Please note that all values here are machine-learned estimates of the indicated method's results, not actual calculations or measurements. Some random noise has been added.

Estimated binding energy (neutral pair relative to its separate neutral parts, positive if bound) for one Ba atom in place of a host Si atom and C on a host lattice site in adjacent positions in the silicon lattice (estimated HSE06): 1.5 eV.
For the defect-pair binding energy for the Fe_i defect adjacent to Pt at an interstitial site in Ge (Fd-3m) (remark: all defects neutral), the estimated HSE06 value is 1.0 eV.
In the case of La substituting for Si directly beside B occupying one Si site in SiGe (F-43m), the neutral complex binding energy from estimated HSE06 is 0.6 eV.
When the first-neighbour pair formed by substitutional S on the Ge site and the Re_Si substitutional defect in SiGe, ordered as zinc blende (the real alloy is random) is treated with estimated HSE06, the defect-pair binding energy (all species neutral, positive for attraction) is about 2.1 eV.
